Estimated by a model fitted to DFT

Within ML-r²SCAN+rVV10, Fm-3m NbN(100) on Pn-3m SiC2N4(100) (remark: this method failed a lab check: work of separation) is found to have a work per unit area to separate the interface into two free surfaces of 1.51 J/m².